cubic Cu(111)/monoclinic As2Se3(010) interface; ML-r2SCAN+rVV10 (remark: this method failed a lab check); work of separation: 1.07 J/m^2
SrNi2BiSb in P21/m; ML-r2SCAN; formation energy from the elements: -0.46 eV per atom
Fe2Ni4PdAs (210) in P4/mmm; ML-r2SCAN; work function Φ: 4.56 eV
amorphous Hf80Ca12Si8 oxide; ML-r2SCAN with HSE06's shift (remark: a learned potential made the glass; this method failed a lab check); estimated Tauc gap energy ET: 5.61 eV